Calculated results with some random noise added

Al2O3, Ta on interstitial sites, q = +5, corundum by approximate r2SCAN (remark: 1 of the search's elastic bands or relaxations gave no result, which could hide a lower path; In r2SCAN a form with the displaced host atom further from the guest, or the host further rearranged, lies up to 0.3 eV below the lowest compact form) -> activation energy for migration (along [0 0 1]) 5.12 eV